A fitted model's guesses for known or invented materials (not simulated directly)

Task: estimate the ML-r2SCAN+rVV10 result for Pnnm NiSb2(010) on I41/a BaMoO4(112), fit 2 (remark: this method failed a lab check).
Answer: W_sep 0.4 J/m²